Rough figures, taken from calculations and perturbed at random

Si on Hf's site next to a vacancy of Hf in HfZrO4 (Pc) (an ordered alloy) was studied in approximate HSE06 (remark: Si_Hf–v_Hf(+1) can rearrange into a lower defect; the host may rearrange around Si_Hf–v_Hf(+1); a lower state of Si_Hf–v_Hf(+1) may be missing; v_Hf(0) can rearrange into a lower defect; the host may rearrange around v_Hf(0); v_Hf can rearrange into a lower defect), where its binding energy E_b for Si(Hf)^• + V(Hf)^× → (Si(Hf)–V(Hf))^• (positive = bound) equals 0.61 eV.